Machine-learning estimates, not calculations

estimated HSE06 gives the Li_Al–Ni_Al center in theta-Al₂O₃ (remark: shallow levels aren't counted) a transition level above valence band (+1/0) of 0.6 eV.
estimated HSE06 gives Ge on Si's site next to a vacancy of Si in 3C-SiC (F-43m) a binding energy (positive if they attract) (Ge_Si(0) + v_Si(+1) → Ge_Si–v_Si(+1)) of -0.03 eV.
ML-predicted HSE06 gives the I_O–W_Hf center in ferroelectric orthorhombic HfO₂ a binding energy (positive if they attract) (I_O(-1) + W_Hf(-4) → I_O–W_Hf(-5)) of 1.62 eV.
ML-HSE06 gives a complex of substitutional Se on the O site and vanadium in an interstitial position in β-Ga₂O₃ a binding energy (positive if they attract) (Fermi level at the host's own trapped hole's level) of -1.98 eV.